Estimates, from a fitted model

Columns: ML-estimated formation enthalpy [eV atom⁻¹]; ML-estimated average atomic volume [Å³ per atom]
I6K2Po | -0.9 43.4
ZnUO<sub>4</sub> | -2.8 12.89
U<sub>0.92</sub>Ta<sub>0.08</sub>H<sub>8</sub>O<sub>8</sub> | -1.4 9.89
Mg2Pa2O7 | -3.6 12.56
UGd<sub>4</sub>SrO<sub>10</sub> | -3.7 14.97